# Machine-learning estimates for known or invented materials (not first-principles results)

## Mg2CdAl (#8)
ML-r²SCAN results
imaginary part of the interband dielectric function at 5 eV: 1.0

## Ba2Ta5H8 (#141)
ML-r²SCAN results
imaginary part of the interband dielectric function at 5 eV: 5.7

## HfCu4Zn5 (#123)
ML-r²SCAN results
imaginary part of the interband dielectric function at 5 eV: 7.0

## Sc2Zn3Ga (Fmmm)
ML-r²SCAN results
imaginary part of the interband dielectric function at 5 eV: 11

## Mg3InIr2 (Cmmm)
ML-r²SCAN results
imaginary part of the interband dielectric function at 5 eV: 6.6

## NdPtAuAl2 (#129)
ML-r²SCAN results
imaginary part of the interband dielectric function at 5 eV: 8.1

## Zr4Zn2In (#9)
ML-r²SCAN results
imaginary part of the interband dielectric function at 5 eV: 8.0

## Sr4In6Ag6Hg (#8)
ML-r²SCAN results
imaginary part of the interband dielectric function at 5 eV: 3.6

## La3Rh7Zn2 (R-3m)
ML-r²SCAN results
imaginary part of the interband dielectric function at 5 eV: 8.1

## Pt3SiB (#11)
ML-r²SCAN results
imaginary part of the interband dielectric function at 5 eV: 10

## Ba3ZnIn3 (#12)
ML-r²SCAN results
imaginary part of the interband dielectric function at 5 eV: 4.1

## Al3Ga3As2O2 (#11)
ML-r²SCAN results
imaginary part of the interband dielectric function at 5 eV: 7.9

## CaTa3In5Si13W3 (#15)
ML-r²SCAN results
imaginary part of the interband dielectric function at 5 eV: 16

## Pd5Zn3 (#65)
ML-r²SCAN results
imaginary part of the interband dielectric function at 5 eV: 5.6

## Ba8Zn16Ga9Fe7 (#123)
ML-r²SCAN results
imaginary part of the interband dielectric function at 5 eV: 5.3

## Mn2Ti3Pt4 (#12)
ML-r²SCAN results
imaginary part of the interband dielectric function at 5 eV: 10

## Ta2Nb2SnGeN2 (P1)
ML-r²SCAN results
imaginary part of the interband dielectric function at 5 eV: 10

## PrNb13 (#226)
ML-r²SCAN results
imaginary part of the interband dielectric function at 5 eV: 15

## Ba2PdNi3 (Cm)
ML-r²SCAN results
imaginary part of the interband dielectric function at 5 eV: 4.6

## Sc4Au7Zn6 (Cm)
ML-r²SCAN results
imaginary part of the interband dielectric function at 5 eV: 7.9

## Zr2BePt (#63)
ML-r²SCAN results
imaginary part of the interband dielectric function at 5 eV: 10

## Y3ScNi8 (#160)
ML-r²SCAN results
imaginary part of the interband dielectric function at 5 eV: 7.3

## Ni3IrSi4 (P21/m)
ML-r²SCAN results
imaginary part of the interband dielectric function at 5 eV: 13

## Ca3Y9Cu8Au4 (I4)
ML-r²SCAN results
imaginary part of the interband dielectric function at 5 eV: 5.4

## Li2Ag5Au5 (#12)
ML-r²SCAN results
imaginary part of the interband dielectric function at 5 eV: 4.3

## Ni3Cu13 (#12)
ML-r²SCAN results
imaginary part of the interband dielectric function at 5 eV: 5.9

## Ru4Ir3 (#166)
ML-r²SCAN results
imaginary part of the interband dielectric function at 5 eV: 6.6

## Rh3CdB (Pm-3m)
ML-r²SCAN results
imaginary part of the interband dielectric function at 5 eV: 6.5

## LaYNi (Cmcm)
ML-r²SCAN results
imaginary part of the interband dielectric function at 5 eV: 5.0

## Sc3Al4Ge2 (P-62m)
ML-r²SCAN results
imaginary part of the interband dielectric function at 5 eV: 9

## La2RhAu4As3 (#115)
ML-r²SCAN results
imaginary part of the interband dielectric function at 5 eV: 8.0

## Ag5Ga6 (#28)
ML-r²SCAN results
imaginary part of the interband dielectric function at 5 eV: 3.1